{"compound": "CsCl(100)/Cu3Sn(001) interface", "method": "ML-r2SCAN+rVV10", "remark": "this method failed a lab check", "work of separation [J/m²]": 0.42}